Estimates for ideal, clean interfaces

With ML-estimated r2SCAN+rVV10, we obtain for Fm-3m Ir2P(111) on Pnma YF3(101) (remark: this method failed a lab check: work of separation) a work of separation of 0.37 J/m².

Calculations on the rhombohedral ZnTiO₃ (0001)/orthorhombic BaI₂ (001) interface with ML-estimated r2SCAN+rVV10 yield a work of separation of 0.8 J/m².

Calculations on the orthorhombic PtGe₂ (010)/cubic Ag₃PO₄ (110) interface with ML-estimated r2SCAN+rVV10 (remark: this method failed a lab check: work of separation) yield a work of separation of 1.41 J/m².

Calculations on I4/mcm Nb5Si3(101) on Pm-3m CuAu3(111) with ML-estimated r2SCAN+rVV10 yield a work of separation of 3.07 J/m².

Calculations on the cubic Li₃Sb (111)/tetragonal BaS₃ (100) interface with ML-estimated r2SCAN+rVV10 yield a work of separation of 0.74 J/m².

With ML-estimated r2SCAN+rVV10, we obtain for Im-3m Ta(100) on R-3 ScCl3(0001) (remark: this method failed a lab check: work of separation) a work of separation of 0.71 J/m².

Calculations on the cubic PbS (110)/orthorhombic GeSe (100) interface with ML-estimated r2SCAN+rVV10 yield a work of separation of 0.44 J/m².

With ML-estimated r2SCAN+rVV10, we obtain for the hexagonal Nb₂GaC (0001)/rock-salt PaAs (100) interface a work of separation of 3.35 J/m².

With ML-estimated r2SCAN+rVV10, we obtain for the trigonal Ta₂C (10-10)/cubic ScPt (110) interface a work of separation of 3.65 J/m².

Calculations on the pyrochlore Bi₂Ir₂O₇ (100)/cubic ZrB₁₂ (100) interface with ML-estimated r2SCAN+rVV10 yield a work of separation of 2.68 J/m².

Calculations on the face-centered cubic Ni (100)/hexagonal CaAgAs (0001) interface with ML-estimated r2SCAN+rVV10 (remark: this method failed a lab check: work of separation) yield a work of separation of 1.44 J/m².

Calculations on the hexagonal ZrB₂ (11-20)/hexagonal Mg₃BN₃ (10-10) interface with ML-estimated r2SCAN+rVV10 (remark: this method failed a lab check: work of separation) yield a work of separation of 2.47 J/m².